Approximate values from a learned model for materials that may not exist

La0.55Al0.45 metallic glass; ML-r2SCAN (remark: a learned potential made the glass); formation energy: -0.23 eV/atom
Y in Ag at 500 K; ML-r2SCAN; free energy of segregation to grain boundaries: -0.43 eV
LaCrSbO6 in Cc; ML-r2SCAN; static permittivity: 19.6
PtSe2SO in P42/m, (111) surface; ML-r2SCAN+rVV10; surface energy: 0.49 J/m²
Sc4SnS8 in F-43m; ML-r2SCAN; static permittivity: 13.8
ZnInF5 in C2/c, Zn on In's site; ML-r2SCAN with HSE06 band edges (remark: further charges may be stable); transition level above valence band (0/-1): 2.61 eV
Sn6Co in P42/ncm; ML-r2SCAN; bulk modulus: 55 GPa
a-Si0.54Y0.24Al0.22O1.77; ML-HSE06 (remark: a learned potential made the glass); estimated gap with tail states: 5.78 eV
NaTlBaO3 in C2/c; ML-HSE06; static permittivity: 17.4
GaSb0.75As0.25/Al0.3125Ga0.6875As0.875P0.125 heterojunction, strained to AlAs0.8125P0.1875 (001); ML-HSE06+SOC (remark: this method failed a lab check); electron barrier from the first layer into the second: 0.14 eV
Re (0001) on TiSi2 (111) (C49 type); ML-r2SCAN+rVV10 (remark: this method failed a lab check); work of separation: 4.11 J/m²
EuLa2O4 in Pbcn; ML-r2SCAN; estimated band gap: 0.26 eV
Ca6Co7 in R-3m, (02-21) surface; ML-r2SCAN; adsorption energy of Cl by r2SCAN: -3.14 eV
Si (100) (Fd-3m)/AgInSe2 (101) (I-42d) heterojunction; ML-r2SCAN+rVV10 with HSE06 band edges; valence offset (film less substrate): 0.43 eV
LuSiO(0 0 1) slab in P4/nmm; ML-RPBE; adsorption energy of N by RPBE: -0.09 eV
a-SiO2/a-HfO2 interface with Sr–La oxide interlayer (cation ratio 75:25); ML-r2SCAN (remark: a learned potential made the glass; this method failed a lab check; the HfO2 is largely crystalline); threshold shift: -1.059 V
YSeF in P21/m, N substituting for Se; ML-r2SCAN with HSE06 band edges (remark: further charges may be stable); transition level above valence band (0/-1): 0.70 eV
BaAu10Sb in Pmmm, one antimony and one gold atom with their lattice sites swapped, charge: 0; ML-r2SCAN; energy to exchange two nearby atoms: 0.62 eV
Mo31PO48 in R3, at a temperature of 300 K; ML-r2SCAN; isotopically pure lattice thermal conductivity: 13.3 W/(m K)
a-Ta0.51Mg0.49O1.76; ML-r2SCAN+rVV10 (remark: a learned potential made the glass); density: 6.45 g/cm³
CaHf4MgCuGe3N11 in P-1; ML-r2SCAN (remark: without LO-TO splitting); top optical phonon: 795 cm⁻¹
a-Se0.61Te0.22Ge0.17; ML-r2SCAN+rVV10 (remark: a learned potential made the glass); density: 4.59 g/cm³
In3Fe gate electrode on SiO2; ML-r2SCAN (remark: a learned potential made the glass); unrelaxed work of separation: 0.04 J/m²
LaAlGe3O9 in R-3; ML-GW (G0W0 from r2SCAN); estimated band gap: 6.47 eV
NbIrPd2Rh7 in C2; ML-r2SCAN; energy of formation: -0.16 eV per atom
ZnGa2Te4 in I-4, antisite Te on the Zn sublattice; ML-HSE06 (remark: further charges may be stable); transition level above valence band (0/-1): 1.29 eV
ZnAlSbTe in Pmn21; ML-r2SCAN+rVV10; hole mass: 0.41 m_e
RuO(NO3)2 in P-3, O self-interstitial; ML-HSE06 (remark: further charges may be stable); transition level above valence band (0/-1): 1.73 eV
LiPaN2(0 0 1) slab in P1; ML-r2SCAN; surface energy: 1.04 J/m²
ordered Hg0.5Mg0.5S(1 0 0) slab in Pna21, from the bulk band edges; ML-r2SCAN; ionization potential: 6.38 eV
LiMoSiO4 in Pnma; ML-r2SCAN+U; shear modulus: 64 GPa
Fr4BeSb2 in R-3m; ML-HSE06; estimated band gap: 1.21 eV